# Output of a DFT surrogate for known or invented materials

Compound, Symmetry, Theory, Remark, Result
Pd2TiO6, P2/m, ML-r²SCAN, -, r2SCAN-calculated ε_inf 11.5
Na (100)/Ba2MgWO6 (100) interface, -, ML-r²SCAN+rVV10, this method failed a lab check, work of interfacial separation 1.20 J m-2